Properties predicted by machine learning (not simulated directly):

Calculations on BaPbRh2O6 (Cmcm) with ML-r²SCAN yield a compression modulus of 85 GPa.

Calculations on Ge1 Ni6 Sb1 (P4/mmm) with ML-r²SCAN yield a compression modulus of 201 GPa.

With ML-r²SCAN, we obtain for As4 Cr1 Fe3 Hf6 Sb1 (P21/c) a compression modulus of 135 GPa.

Calculations on Cl2 P1 Zr2 (P-3m1) with ML-r²SCAN yield a compression modulus of 30.4 GPa.